Neither calculated nor measured, every value below is a machine-learned model's estimate of what the named method would find. Some random noise has been added.

If ML-HSE06 is used for Ga on Ge's site next to S on Ge's site in zinc-blende SiGe (F-43m, an ordered alloy), the resulting binding energy of the complex for neutral defects (positive means attraction) is 1.3 eV.
Within ML-r2SCAN+rVV10, the interfacial work of separation (both surfaces relaxed, impurity retained by the one that binds it more strongly) for the Rh (001)-on-HfO₂ (001) (tetragonal zirconia structure) interface carrying B at a dose of 7.9e14 cm^-2 (remark: this method failed a lab check: a work of adhesion's change between two substrates) comes to 1.64 J m⁻².
ML-r2SCAN | one N atom in an interstitial position at the junction of ZrVSi and Si (001) (remark: an idealized interface) | interfacial segregation energy | about -1.48 eV
Next is the Liᵢ–Hᵢ complex in Te1 Zn1, where ML-HSE06 puts the binding energy of the complex for neutral defects (positive if bound) at 1.20 eV.
For the association energy (neutral defects, positive means attraction) of Re on In's site next to interstitial W in InGaZnO4 (P2/m, an ordered alloy), ML-HSE06 yields 2.7 eV.
If ML-r2SCAN+rVV10 is used for the CuZn (110)/ZrN (001) (rock salt type) interface with Cl at a dose of 3.2e14 cm^-2 (remark: this method has passed no lab check, and failed one on pairs that react), the resulting work of separation after relaxation is about 0.9 J m⁻².
Question: For CuAu (101) on Cu₂O (111) (cuprite type) with 0.38 ML of H where the two meet (remark: this method failed a lab check: a work of adhesion's change between two substrates), what is the relaxed separation work in ML-r2SCAN+rVV10? Answer: 0.9 J m⁻².
Modelling diamond-cubic Ge (Fd-3m) containing the N_i defect attached to a vacancy decorated with three C on adjacent substitutional sites with ML-HSE06, one finds that the interstitial binding energy (relative to the existing neutral cluster and a distant neutral interstitial, positive if bound) is 3.3 eV.
Property: E_bind for neutral defects (energy released on pairing); system: an In vacancy defect adjacent to P on the Zn site in monoclinic IGZO (InGaZnO4) (P2/m, no. 10, ordered arrangement of the alloy atoms); ML-HSE06 value: 5.3 eV.
Within the ML-r2SCAN+rVV10 approximation, the work of separation after relaxation for In (101) on ZnO (101̄0) (wurtzite type) with a sheet density of 8.5e14 B atoms per cm² between them (remark: this method failed a lab check: a work of adhesion's change between two substrates) takes the value about 1.2 J m⁻².
For the W interstitial attached to a vacancy whose nearest neighbours include four Te in elemental silicon (Si), we find the ML-HSE06 incremental binding energy (separate cluster and interstitial minus the combined complex, all neutral) to be 0.1 eV.
